compound; method; remark; result
InGaAs (In content 93.75%)/Hg0.4375Zn0.5625S0.4375Se0.5625, coherently strained to (001)-oriented InP; ML-HSE06 with spin–orbit coupling; this method failed a lab check; barrier height for holes going from In0.9375Ga0.0625As to Hg0.4375Zn0.5625S0.4375Se0.5625 0.73 eV
In0.125Ga0.875As0.125P0.875/In0.375Ga0.625P on In0.1875Al0.8125As0.8125Sb0.1875(001); ML-HSE06 with spin–orbit coupling; this method failed a lab check; barrier height for holes going from In0.125Ga0.875As0.125P0.875 to In0.375Ga0.625P 0.14 eV
Ge/Si0.78125Ge0.125Sn0.09375 on Si0.25Ge0.75(001); ML-HSE06 with spin–orbit coupling; this method failed a lab check; barrier height for holes going from Ge to Si0.78125Ge0.125Sn0.09375 0.50 eV
InAlAs (In content 12.5%)/InAsP (P content 93.75%), coherently strained to (001)-oriented In0.75Al0.25As; ML-HSE06 with spin–orbit coupling; this method failed a lab check; barrier height for holes going from In0.125Al0.875As to InAs0.0625P0.9375 0.09 eV
ZnSTe (Te content 62.5%)/InP, coherently strained to (001)-oriented InP; ML-HSE06 with spin–orbit coupling; this method failed a lab check; barrier height for holes going from ZnS0.375Te0.625 to InP 0.20 eV
InGaAs (In content 18.75%)/GaAsP (P content 6.25%), coherently strained to (001)-oriented GaP; ML-HSE06 with spin–orbit coupling; this method failed a lab check; barrier height for holes going from In0.1875Ga0.8125As to GaAs0.9375P0.0625 0.13 eV
Hg0.1875Cd0.8125Se0.875Te0.125/GaSb on InP0.6875Sb0.3125(001); ML-HSE06 with spin–orbit coupling; this method failed a lab check; barrier height for holes going from Hg0.1875Cd0.8125Se0.875Te0.125 to GaSb -1.07 eV
In0.25Ga0.75As0.375P0.625/In0.1875Al0.8125As0.5625P0.4375, coherently strained to (001)-oriented GaAs; ML-HSE06 with spin–orbit coupling; this method failed a lab check; barrier height for holes going from In0.25Ga0.75As0.375P0.625 to In0.1875Al0.8125As0.5625P0.4375 0.37 eV
InGaAs (In content 31.25%)/Ge, coherently strained to (001)-oriented GaAs; ML-HSE06 with spin–orbit coupling; this method failed a lab check; barrier height for holes going from In0.3125Ga0.6875As to Ge -0.41 eV
Al0.875Ga0.125As/Al0.4375Ga0.5625As on Al0.875Ga0.125As(001); ML-HSE06 with spin–orbit coupling; this method failed a lab check; barrier height for holes going from Al0.875Ga0.125As to Al0.4375Ga0.5625As -0.26 eV
Hg0.375Cd0.625Se/Cd0.1875Mg0.8125Se0.9375Te0.0625 on GaSb(001); ML-HSE06 with spin–orbit coupling; this method failed a lab check; barrier height for holes going from Hg0.375Cd0.625Se to Cd0.1875Mg0.8125Se0.9375Te0.0625 0.57 eV
In0.375Al0.1875Ga0.4375As0.5625Sb0.4375/In0.125Al0.75Ga0.125As0.1875Sb0.8125 on InAs0.9375Sb0.0625(001); ML-HSE06 with spin–orbit coupling; this method failed a lab check; barrier height for holes going from In0.375Al0.1875Ga0.4375As0.5625Sb0.4375 to In0.125Al0.75Ga0.125As0.1875Sb0.8125 0.09 eV